Estimates, from a fitted model

# ML-estimated coefficient of thermal conductivity [W/(m K)]; ML-estimated Debye temperature [K]
GaSiS3 | 2.85 273
potassium indium telluride (KIn4Te6) | 0.61 136
Sc0.18Yb1.82Si2O7 | 4.24 498
lithium indium tin selenide (Li2In2SnSe6) | 1.75 198
scandium sulfide (ScS2) [Pnma] | 3.88 390
tantalum copper telluride (TaCuTe5) | 1.59 165
ytterbium lanthanum oxide (Yb3La5O12) | 3.01 369
NH4Mg2(BO3)F2 | 2.51 554
SrGa2GeS6 | 1.01 285
Ge3As2 | 6.7 298
titanium nitride (Ti3N4) | 7.1 768
Ba5Cr2Sb6 | 1.05 175
praseodymium erbium oxide (PrErO3) | 2.08 401
lanthanum beryllium arsenide (LaBe3As3) | 5.9 397
titanium indium selenide (TiIn2Se5) | 0.87 201
Sc0.74In1.26Si2O7 | 5.8 592
Ce3Ta2Cr5Se6O11 | 2.38 333
Ho1.98Co0.02O3 [Ia-3] | 7.9 392
In2Te2S0.96O0.04 | 0.71 162
Co2Se [Pn-3m] | 3.39 294
NErTeO | 5.1 243
Al3Sb2Ag3Te6Se3 | 0.419 167
GdP12Pt4 [Im-3] | 8.3 386
Li3SbSe4 | 2.07 206
RbEuSiS4 | 1.32 209
indium oxide (In6O) [P-31m] | 10.7 159
magnesium titanium sulfide (MgTiS3) | 1.89 389
Na2Cr5B3S13 | 2.08 338
zinc cobalt sulfide (Zn4CoS5) | 4.89 334
potassium selenide (KSe2) | 0.86 165
lithium aluminum lead selenide (LiAl3PbSe6) | 0.89 221
Cu3FeS3.75Se0.25 | 3.53 298